Surrogate-model predictions

Q: What does ML-predicted r2SCAN give for Re migration by the interstitial mechanism in InGaZnO4 in P2/m (ordered crystalline, charge +3)?
A: The rate-limiting migration barrier is 1.33 eV.

Task: estimate the ML-estimated HSE06 result for Se on O's site next to Y on La's site in hexagonal La2O3 (remark: shallow levels aren't counted).
Answer: transition level above valence band (+2/0) 1.75 eV